# Approximate values from a learned model for materials that may not exist

Crystal & Space group & Case & Functional & Heat-capacity-weighted relative anharmonic linewidth (% of phonon frequency) \\
\hline
Li2Sn2Te3 & P-3m1 & at 300 K & ML-r2SCAN+rVV10 & 6.9 \\
rhombohedral ScCr$_2$VO$_6$ & R3 & at 300 kelvin & ML-r2SCAN+U & 0.9 \\
BaPd(SeO3)2 & C2/c & at 300 K & ML-DFT (r2SCAN) & 4.1 \\
triclinic K$_2$CrN$_3$ & P$\bar{1}$ & at 300 kelvin & ML-DFT (r2SCAN) & 2.5 \\
monoclinic Sr$_9$CaCu$_7$O$_{14}$ & Cc & at 300 kelvin & ML-DFT (r2SCAN) & 2.8 \\
ScAlVAsO8 & #15 & for T = 300 K & ML-DFT (r2SCAN) & 1.5 \\
rhombohedral CaNi(SeO$_4$)$_2$ & R$\bar{3}$ & at 300 kelvin & ML-r2SCAN+U & 5.2 \\
CsBaB5O9 & P21/c & at 300 K & ML-DFT (r2SCAN) & 2.7 \\
cubic Sr$_3$CaPtO$_6$ & F$\bar{4}$3c & at 300 kelvin & ML-DFT (r2SCAN) & 1.7 \\
Rb8Cu4PbC7O24 & C2/c & at 300 K & ML-DFT (r2SCAN) & 6.8 \\
MnAl2PO6 & P1 & at 300 K & ML-r2SCAN+U & 1.4 \\
monoclinic CrPSe$_2$S$_2$ & C2/m & at 300 kelvin & ML-r2SCAN+rVV10 & 0.9 \\